# Output of a DFT surrogate for possibly hypothetical materials (not simulated directly)

Compound	Symmetry	Method	Effective mass of electrons [m_e]
BaCaBiSbO6	P-3m1	ML-r²SCAN	0.52
KAgRh2O4	I41/a	ML-r2SCAN+U	1.45
Cd6Sn5As12	I-43m	ML-r2SCAN+rVV10	0.065
Mn2SeO6	Pbcm	ML-r2SCAN+U	1.66